Predictions of a model fitted to DFT for known or invented materials:

[ML-r²SCAN] ZnScN (P4/nmm), neutral v_{N}, N-rich: E_f = 3.45 eV